Cs3AsSe4 [I-43m]
functional: ML-r²SCAN+rVV10
phonon free energy at 1000 K: -561 meV per atom

BiZn2ScO6 [R3]
functional: ML-r2SCAN meta-GGA
phonon free energy at 1000 K: -241 meV per atom

Mg3Pt2Ge [Fd-3m]
functional: ML-r2SCAN meta-GGA
phonon free energy at 1000 K: -395 meV per atom

Ho2O2S [P-3m1]
functional: ML-r2SCAN meta-GGA
phonon free energy at 1000 K: -279 meV per atom

HgWO4 [P21/c]
functional: ML-r²SCAN+rVV10
phonon free energy at 1000 K: -269 meV per atom

K2SiSe3 [P-1]
functional: ML-r²SCAN+rVV10
phonon free energy at 1000 K: -455 meV per atom

LiTmSiS4 [Pnma]
functional: ML-r2SCAN meta-GGA
phonon free energy at 1000 K: -322 meV per atom

CaMgSi2As4 [I-4]
functional: ML-r²SCAN+rVV10
phonon free energy at 1000 K: -360 meV per atom

CoPO4 [Imma]
functional: ML-r²SCAN+U
phonon free energy at 1000 K: -123 meV per atom

UWO5 [Pcca]
functional: ML-r²SCAN+U
phonon free energy at 1000 K: -239 meV per atom

Sr2H3I [P-3m1]
functional: ML-r2SCAN meta-GGA
phonon free energy at 1000 K: -247 meV per atom

Sr3ZnPtO6 [R-3c]
functional: ML-r2SCAN meta-GGA
phonon free energy at 1000 K: -279 meV per atom

Cs3Zr10O10 [C2/m]
functional: ML-r2SCAN meta-GGA
phonon free energy at 1000 K: -297 meV per atom

LiNiTaO4 [Pnma]
functional: ML-r²SCAN+U
phonon free energy at 1000 K: -208 meV per atom

CaSc4SiTe5 [Pm]
functional: ML-r2SCAN meta-GGA
phonon free energy at 1000 K: -427 meV per atom

Ca2Si5N8 [Pmn21]
functional: ML-r2SCAN meta-GGA
phonon free energy at 1000 K: -108 meV per atom

AgZnGaTe3 [Cm]
functional: ML-r²SCAN+rVV10
phonon free energy at 1000 K: -501 meV per atom

PuS [Fm-3m]
functional: ML-r²SCAN+rVV10
phonon free energy at 1000 K: -417 meV per atom

Ca2CoAlO5 [P3]
functional: ML-r2SCAN meta-GGA
phonon free energy at 1000 K: -193 meV per atom

Ra3Al2N4 [C2/c]
functional: ML-r2SCAN meta-GGA
phonon free energy at 1000 K: -311 meV per atom

GaPO4 [Cmcm]
functional: ML-r²SCAN+U
phonon free energy at 1000 K: -127 meV per atom

SrGa6 [Cmcm]
functional: ML-r2SCAN meta-GGA
phonon free energy at 1000 K: -452 meV per atom

CaMgGe [P4/nmm]
functional: ML-r2SCAN meta-GGA
phonon free energy at 1000 K: -377 meV per atom

Ca4NiPt3Rh8CN3 [P-6m2]
functional: ML-r2SCAN meta-GGA
phonon free energy at 1000 K: -352 meV per atom